Surrogate-model predictions

{"formula": "monoclinic HfO2", "sg": "P2_1/c", "case": "potassium–sulfur defect pair (K_i–S_O)", "xc": "estimated hybrid DFT (HSE06)", "remark": "shallow levels aren't counted", "(+/0) defect level above the top of the valence band [eV]": 5.34}